Estimates from a network trained on simulations for real and hypothetical materials (not first-principles results).

orthorhombic NiAg2Al6 (Cmcm, orthorhombic) / ML-r²SCAN / hydrostatic bulk modulus: 106 GPa